Estimates for ideal, clean interfaces

With estimated r²SCAN+rVV10, we obtain for tetragonal TaMoN(001) on a tetragonal TiAl(001) substrate an ideal work of separation (W<sub>sep</sub>) of 3.78 J m-2. With estimated r²SCAN+rVV10, we obtain for cubic YB<sub>6</sub>(111) on a fcc Au(111) substrate an ideal work of separation (W<sub>sep</sub>) of 1.97 J m-2. Calculations on P63/mmc RhTe(10-10) on R-3m Sb(01-15) with estimated r²SCAN+rVV10 yield an ideal work of separation (W<sub>sep</sub>) of 0.7 J m-2. Calculations on CsCl-type TbZn(110) on a cubic LaZn(110) substrate with estimated r²SCAN+rVV10 yield an ideal work of separation (W<sub>sep</sub>) of 1.98 J m-2. Calculations on the interface between Zr(0001) and ZnF<sub>2</sub>(110) with estimated r²SCAN+rVV10 (remark: this method failed a lab check: a work of adhesion's change between two substrates) yield a separation work of 1.8 J m-2. Calculations on cubic TbHg(110) on a bcc Nb(110) substrate with estimated r²SCAN+rVV10 yield an ideal work of separation (W<sub>sep</sub>) of 2.91 J m-2. Calculations on orthorhombic GdAlO<sub>3</sub>(100) on a rhombohedral CdCN<sub>2</sub>(01-12) substrate with estimated r²SCAN+rVV10 yield an ideal work of separation (W<sub>sep</sub>) of 1.23 J m-2. Calculations on cubic TiW(111) [bcc (111)] on an orthorhombic Ru<sub>5</sub>Si<sub>3</sub>(110) substrate with estimated r²SCAN+rVV10 yield an ideal work of separation (W<sub>sep</sub>) of 5.29 J m-2. With estimated r²SCAN+rVV10, we obtain for C15 YNi<sub>2</sub>(100) on a fcc Al(111) substrate an ideal work of separation (W<sub>sep</sub>) of 3.38 J m-2. With estimated r²SCAN+rVV10, we obtain for B2 YAg(100) on a rock-salt KF(100) substrate (remark: this method failed a lab check: work of separation) an ideal work of separation (W<sub>sep</sub>) of 0.86 J m-2. With estimated r²SCAN+rVV10, we obtain for hexagonal VB<sub>2</sub>(10-11) on a cubic SiGe(110) substrate (remark: this method failed a lab check: work of separation) an ideal work of separation (W<sub>sep</sub>) of 2.11 J m-2. Calculations on orthorhombic FeAl<sub>6</sub>(100) on a tetragonal HfSiS(001) substrate with estimated r²SCAN+rVV10 yield an ideal work of separation (W<sub>sep</sub>) of 0.79 J m-2.